Read every value below as a machine-learned estimate of what the stated method would give, not as a calculation or measurement. Some random noise has been added.

With ML-r2SCAN, the interfacial dopant segregation energy for an extra N atom between lattice sites at the boundary between Ge(001) and a film of ErGa3 (relaxed from COD 1525486) (remark: an idealized interface) is -3.04 eV.
The ML-r2SCAN value of the interfacial segregation energy (energy at the preferred interface site, taking the semiconductor interior as zero) for CrGe on Si(111) with Sc at an interstitial site at the interface (remark: an idealized interface) is about -1.1 eV.
For the bulk-to-interface transfer energy (dopant energy at the best interface site minus that in the semiconductor) of Nb on Ge(001) with Sn on a host lattice site at the interface (remark: an idealized interface), ML-r2SCAN yields about -0.26 eV.
The short answer is that the ML-r2SCAN dopant segregation energy (positive if the dopant prefers the semiconductor interior to every interface site) for an interstitial vanadium atom at the amorphous La0.8Si0.2O1.6/Si(001) interface (remark: an idealized interface; a learned potential made the glass) is about -0.3 eV.
Within the ML-r2SCAN approximation, the dopant segregation energy for the In-on-Si substitution at the buried interface of Nb3Ge-covered SiGe(110) (remark: an idealized interface) takes the value -1.0 eV.
